These calculated values have been blurred a little, so none is exact

compound, space group, system, method, remark, result
wurtzite ZnO, -, nearest-neighbor pair of Na at a Zn site and Ga on the Zn site, approximate HSE06, a level of Na_Zn may be missing, binding energy of the 0 complex 0.64 eV
Ga2O3, C2/m, "Al_Ga with a neighbouring V_Ga, q = -3, β-phase", approximate r2SCAN, "r2SCAN's barrier changed by -0.31 eV from the smaller supercell to the larger, so it may not be converged in the cell's size", hopping barrier for long-range diffusion (along [0 1 0]) 2.31 eV
"hafnon, HfSiO4", -, silicon replacing a hafnium atom next to a vacant hafnium site, approximate HSE06, the host may rearrange around Si_Hf–v_Hf(+2); the host may rearrange around v_Hf(+2), "energy lowering upon pairing, Si_Hf(0) + v_Hf(+2) → Si_Hf–v_Hf(+2) 1.73 eV"
monoclinic ZrO2, -, Nb substituting for Zr paired with Si on the Zr site, approximate HSE06, -, transition level for 0/-1 relative to the VBM 4.56 eV
monoclinic HfO2, -, Ta occupying one Hf site and one Ba atom in place of a host Hf atom on neighbouring sites, approximate HSE06, -, association energy for Ba_Hf(-2) + Ta_Hf(0) → Ba_Hf–Ta_Hf(-2) -0.15 eV
"zircon, ZrSiO4", -, "Ni interstitial in the +2 charge state, unpaired electrons: 2", approximate r2SCAN, -, kinetic barrier to long-range diffusion (along [0 0 1]) 0.51 eV
bulk 2H-MoS2, -, O_S + V_S complex [0], approximate r2SCAN, "At the highest saddle the closed shell isn't the lowest electronic state; If the spin changes on the way, to 2 unpaired electrons, the barrier in r2SCAN could be as low as 2.74 eV; If the spin changes on the way, to 2 unpaired electrons, the barrier in HSE06 could be as low as 2.54 eV", migration barrier (within the (0 0 1) plane) 3.1 eV
bixbyite In2O3, -, Mo on In's site next to Zn on In's site, approximate HSE06, -, charge-conserving binding energy for Mo_In(+2) + Zn_In(-1) → Mo_In–Zn_In(+1) 1.13 eV
zinc-blende InP, -, nearest-neighbour configuration of Sn substituting for In and an empty In lattice site, approximate HSE06, Sn_In–v_In can rearrange into a lower defect, transition level above valence band (-1/-2) 0.5 eV
Si2N2O, Cmc21, N on O's site next to N on O's site, approximate HSE06, -, "+2/+1 level, VBM-referenced -0.07 eV"
h-BN, P63/mmc, B on N's site next to O on N's site, approximate HSE06, -, stabilization energy of the pair in B_N(-2) + O_N(+1) → B_N–O_N(-1) 2.18 eV
α-Al2O3, -, oxygen vacancy, approximate HSE06, -, +1/0 thermodynamic level (from VBM) 3.83 eV